These calculated values have been blurred a little, so none is exact

| Compound | Symmetry | System | Theory | Remark | Result |
|---|---|---|---|---|---|
| germanium | - | In_Ge-V_Ge pair | approximate HSE06 | - | binding energy when E_F lies at the conduction band's bottom 0.9 eV |
| monoclinic ZrO2 | - | -5 state of In_Zr–V_Zr pair | approximate HSE06 | The guest and the vacancy have formal charges of one sign, so they may repel, and be kept together only by the definition | migration barrier (along [0 0 1]) 1.8 eV |
| ZrN | - | Mo_Zr–V_Zr pair, rock-salt | approximate r2SCAN | The lowest form has the vacancy as far from the guest as the definition allows, so they may repel, and be kept together only by the definition | migration energy (in all three dimensions) 3.72 eV |
| α-quartz GeO2 | - | complex of Al on the Ge sublattice and one Hf atom in place of a host Ge atom at nearest-neighbour separation | approximate HSE06 | - | binding energy with the Fermi level at the conduction band's bottom -0.49 eV |
| silicon | - | complex of a Pt_Si substitution and sulfur on the silicon site | approximate HSE06 | - | binding energy when E_F lies at the conduction band's bottom 1.73 eV |
| wurtzite GaN | P63mc | P on N's site next to a vacancy of Ga | approximate HSE06 | P_N–v_Ga can rearrange into a lower defect | thermodynamic charge transition level (-2/-3) from the valence band 3.21 eV |
| hafnon, HfSiO4 | - | O vacancy paired with the O vacancy | approximate HSE06 | - | ε(-3/-4) above the valence band maximum 7.17 eV |
| zinc-blende InP | F-43m | complex of a vacancy on the P sublattice and Si substituting for In at nearest-neighbour separation | approximate HSE06 | - | pair binding energy at total charge +2 -1.03 eV |
| SiGe | F-43m | Cu_int, q = 0, ordered zinc-blende, unpaired electrons: 1 | approximate HSE06 | At the lowest form or the saddle a carrier is only weakly bound, and spreads over much of the supercell; The lowest form's or the saddle's largest moves, in the smaller cell and then in HSE06, add up to over 0.8 Å, so HSE06's value is less sure | migration barrier (in all three dimensions) 0.05 eV |
| monoclinic HfO2 | - | Y in place of one Hf atom beside Si on the Hf site | approximate HSE06 | the host may rearrange around Si_Hf–Y_Hf(+1) | binding energy of the +1 complex 0.99 eV |
| 4H-SiC | - | nearest-neighbor pair of a V_Si vacancy and Ti in place of one Si atom | approximate HSE06 | Ti_Si–v_Si(0) can rearrange into a lower defect; Ti_Si–v_Si can rearrange into a lower defect; v_Si can rearrange into a lower defect | energy gain upon Ti_Si(0) + v_Si(0) → Ti_Si–v_Si(0) -0.18 eV |
| InGaZnO4 | P2/m | Mg substituting for Zn as a nearest neighbour of W on the In sublattice, an ordered alloy | approximate HSE06 | - | binding energy for Mg_Zn(0) + W_In(+1) → Mg_Zn–W_In(+1) 0.04 eV |